Surrogate-model predictions

1. Ca₃ZnFe₂CoAg₆Ru₆ [I4̄m2]: ML-DFT-r2SCAN E_form 0.0 eV/atom